Machine-learning estimates, not calculations

Q: What does estimated HSE06 give for N migration by the vacancy mechanism in SiC in P63mc (4H, on Si's site, paired with a vacancy of Si, charge 0)?
A: The migration barrier is 6.74 eV.